Machine-learning estimates, not calculations

1. monoclinic ZrO2 (P21/c), As on O's site next to Ta on Zr's site: estimated HSE06 (remark: shallow levels aren't counted) E(4+/6+) - E_VBM 1.65 eV
2. cubic Sc2O3, complex of an indium substitutional on scandium and a gallium substitutional on scandium: surrogate HSE06 (remark: shallow levels aren't counted) E(2-/0) - E_VBM 5.26 eV
3. c-In2O3, complex of a copper substitutional on indium and a barium substitutional on indium: ML-HSE06 (remark: shallow levels aren't counted) E(3-/2-) - E_VBM 2.35 eV
4. diamond (C), complex of oxygen at an interstitial site and a substitutional magnesium impurity: estimated HSE06 (remark: shallow levels aren't counted) E(0/1+) - E_VBM 1.21 eV
5. low quartz (SiO2), complex of a missing oxygen atom and a beryllium substitutional on silicon: estimated HSE06 (remark: shallow levels aren't counted) E(0/1+) - E_VBM 1.7 eV
6. 2H-MoS2, complex of a missing molybdenum atom and a nitrogen substitutional on sulfur: ML-estimated HSE06 (remark: shallow levels aren't counted) E(1-/0) - E_VBM 0.16 eV
7. wurtzite AlN (P63mc), Nb on Al's site next to Ti on Al's site: surrogate HSE06 (remark: shallow levels aren't counted) E(2-/1-) - E_VBM 5.57 eV
8. β-Si3N4 (P6_3/m), complex of a native silicon interstitial and oxygen at an interstitial site: ML-estimated HSE06 (remark: shallow levels aren't counted) E(4-/2-) - E_VBM 5.47 eV
9. cubic BAs (F-43m), Ga on B's site next to interstitial Mn: surrogate HSE06 (remark: shallow levels aren't counted) E(0/1+) - E_VBM 1.28 eV
10. 4H-SiC (P63mc), Pd on Si's site next to S on C's site: ML-predicted HSE06 (remark: shallow levels aren't counted) E(1-/0) - E_VBM 3.11 eV
11. monoclinic HfO2 (P2_1/c), complex of a missing hafnium atom and a lutetium substitutional on hafnium: surrogate HSE06 (remark: shallow levels aren't counted) E(5-/3-) - E_VBM 2.39 eV
12. h-BN (P63/mmc), Ca on B's site next to Hf on B's site: estimated HSE06 (remark: shallow levels aren't counted) E(0/1+) - E_VBM 1.6 eV
13. rutile GeO2, complex of fluorine at an interstitial site and chlorine at an interstitial site: surrogate HSE06 (remark: shallow levels aren't counted) E(0/1+) - E_VBM 0.9 eV
14. sapphire (Al2O3), complex of chlorine at an interstitial site and a barium substitutional on aluminum: estimated HSE06 (remark: shallow levels aren't counted) E(1+/2+) - E_VBM 0.8 eV
15. monoclinic indium gallium zinc oxide InGaZnO4 (P2/m), complex of a lithium substitutional on gallium and an aluminum substitutional on zinc, ordered alloy: surrogate HSE06 (remark: shallow levels aren't counted) E(0/1+) - E_VBM 0.4 eV
16. beta-Ga2O3 (C2/m), complex of hydrogen at an interstitial site and a silver substitutional on gallium: ML-HSE06 (remark: shallow levels aren't counted) E(0/1+) - E_VBM 1.07 eV
17. tetragonal SrTiO3, complex of a missing oxygen atom and a phosphorus substitutional on oxygen: ML-predicted HSE06 (remark: shallow levels aren't counted) E(7+/8+) - E_VBM 0.25 eV
18. 2H-WS2 (P63/mmc), F on S's site next to Sc on W's site: ML-estimated HSE06 (remark: shallow levels aren't counted) E(2-/1-) - E_VBM 1.5 eV
19. magnesium oxide MgO, complex of a missing oxygen atom and a missing magnesium atom: ML-HSE06 (remark: shallow levels aren't counted) E(1-/0) - E_VBM 3.79 eV
20. rutile (TiO2), complex of a tin substitutional on titanium and a gallium substitutional on titanium: ML-predicted HSE06 (remark: shallow levels aren't counted) E(0/1+) - E_VBM 0.31 eV
21. Si, complex of iron at an interstitial site and a substitutional tellurium impurity: surrogate HSE06 (remark: shallow levels aren't counted) E(1+/2+) - E_VBM 0.56 eV
22. gallium nitride GaN, complex of a scandium substitutional on gallium and a rhenium substitutional on gallium: ML-predicted HSE06 (remark: shallow levels aren't counted) E(2+/3+) - E_VBM 0.63 eV
23. zincblende Si0.5Ge0.5, complex of a platinum substitutional on silicon and a gallium substitutional on germanium, ordered alloy: surrogate HSE06 (remark: shallow levels aren't counted) E(2-/1-) - E_VBM 0.99 eV
24. monoclinic ordered Hf0.5Zr0.5O2 (Pc), complex of a zinc substitutional on hafnium and a scandium substitutional on hafnium, ordered alloy: ML-estimated HSE06 (remark: shallow levels aren't counted) E(3-/1-) - E_VBM 1.49 eV